These calculated values have been blurred a little, so none is exact

formula  symmetry  system  functional  remark  acceptor level (0/1−) above Ev [eV]
HfO2  Pca21  Si on Hf's site next to Zr on Hf's site  approximate DFT-HSE06  -  4.52
alpha-quartz SiO2  -  nearest-neighbor Zr_Si–F_i pair  approximate DFT-HSE06  Zr_Si–F_i can rearrange into a lower defect  1.51